Surrogate-model predictions

| compound | theory | remark | work of separation [J/m²] |
|---|---|---|---|
| interface between Ti (0001) and Al-terminated 211 MAX-type Nb₂AlC (0001) | ML-estimated r²SCAN+rVV10 | this method has passed no lab check, and failed one on pairs that react | 3.95 |
| spinel Mg₂GeO₄ (110) on top of orthorhombic LaYO₃ (100) | ML-estimated r²SCAN+rVV10 | - | 2.66 |
| B2 ErMg (110) on top of cubic SrZrO₃ (110) | ML-estimated r²SCAN+rVV10 | this method failed a lab check: work of separation | 1.85 |
| Fd-3m ZnAl2O4(110) on F-43m ScAuSn(110) | ML-estimated r²SCAN+rVV10 | - | 1.54 |
| NaCl-type ErAs (100) on top of tetragonal Th₂N₂Te (102) | ML-estimated r²SCAN+rVV10 | this method failed a lab check: work of separation | 0.98 |
| cubic Yb (110) on top of cubic CoSi₂ (111) | ML-estimated r²SCAN+rVV10 | - | 2.78 |
| P-43m Cu3TaSe4(110) on C2/c BiO2(100) | ML-estimated r²SCAN+rVV10 | - | 0.82 |
| interface between Ca (001) and Mg-terminated aluminium diboride-type MgB₂ (0001) | ML-estimated r²SCAN+rVV10 | this method has passed no lab check, and failed one on pairs that react | 1.24 |